compound, space group, method, result
monoclinic Cr2Nb2U3Sc5O22, "P2, no. 3", ML-r²SCAN+U, highest LO phonon frequency at Γ 782 cm-1
triclinic MoNSeO7(110) surface, "P1, no. 1", ML-r²SCAN+rVV10, isotropic surface stress f (tensile positive) 0.2 N/m
Na2CaGeO4, I-42m, ML-r²SCAN, hole Fröhlich coupling constant 7
orthorhombic Ir8NiRh4, "Cmm2, no. 35", ML-r²SCAN, resistivity–mean free path product along the best axis 6.4 ×10⁻¹⁶ Ω m²